compound  symmetry  method  bulk modulus B_0 [GPa]
SbO5P  Fddd, no. 70  ML-DFT (r2SCAN)  113